Surrogate-model predictions

With estimated DFT-r2SCAN, we obtain for Si-vacancy-assisted migration of Si-site Mn in SiC [#186] (4H, q=-3) a migration barrier of 3.58 eV.
With estimated DFT-r2SCAN, we obtain for vanadium migration by the interstitial mechanism in ZrO2 [P21/c] (monoclinic, charge +5) a migration barrier of 1.96 eV.